Surrogate-model predictions

formula & case & functional & binding energy of the complex formed via S_C(-1) + Fe_i(-1) → S_C–Fe_i(-2) [eV] \\
\hline
diamond & Fe at an interstitial site directly beside a single S atom replacing C & ML-HSE06 & 2.82 \\